These notes report only estimates from a machine-learned model of what the named methods would give, not calculations or measurements. Some random noise has been added.

If estimated r2SCAN is used for B at an interstitial site in the interfacial region of Er5Si3/Si(111) (remark: an idealized interface), the resulting bulk-to-interface segregation energy is -3.97 eV.
The value we adopt for the estimated r2SCAN energy of segregation (dopant at the optimal interface site minus dopant in the semiconductor) of one Cu atom in an interstitial position at the Mg/Si(110) interface (remark: an idealized interface) is -1.4 eV.
Estimated r2SCAN puts the dopant segregation energy (best interface site relative to the semiconductor interior, negative if the interface is preferred) for S on the Si sublattice at the Si(111) face beneath a layer of W5Si3 (remark: an idealized interface) at -2.0 eV.
The estimated r2SCAN prediction for the segregation energy (dopant energy at the best interface site minus that inside the semiconductor) of Ni3Si on SiGe(001) with a substitutional S atom at the interface (remark: an idealized interface) is -2.5 eV.
For the segregation energy (negative when the best interface site is more stable than a site inside the semiconductor) of Sn substituting for Si at the interface between HfGe2 and Si(001) (remark: an idealized interface), estimated r2SCAN yields about -0.1 eV.
Property: segregation energy (energy change on moving the dopant from inside the semiconductor to its most stable interface site); system: C at an interstitial site at the junction of W (bcc) and Si(110) (remark: an idealized interface); estimated r2SCAN value: about -2.2 eV.
According to estimated r2SCAN, the segregation energy per dopant atom for Te on the Ge sublattice at the interface that Ge(111) forms with Er5Si3 (remark: an idealized interface) equals -4.4 eV.
Estimated r2SCAN predicts the interface segregation energy for Ga on the Ge sublattice at the junction of amorphous TiO2 and Ge(001) (remark: an idealized interface; a learned potential made the glass) to be -0.2 eV.
Note that the estimated r2SCAN best-site segregation energy for interstitial Li at the interface of Si(001) with an overlayer of amorphous Ta0.7La0.3O2.2 (remark: an idealized interface; a learned potential made the glass) is -1.66 eV.
Note that the estimated r2SCAN segregation energy (dopant energy at the best interface site minus that inside the semiconductor) for B occupying one Si site at the SiGe(110) face beneath a layer of Ir (remark: an idealized interface) is -1.10 eV.
Next is the Ru interstitial at the interface between ScSi (CrB type) and Si(111) (remark: an idealized interface), where estimated r2SCAN puts the dopant segregation energy at -1.8 eV.
With estimated r2SCAN, the solute segregation energy (energy with the dopant at its preferred interface site less that with it in the semiconductor) for the Pt3Si/SiGe(110) interface with a substitutional C atom (remark: an idealized interface) is -0.6 eV.
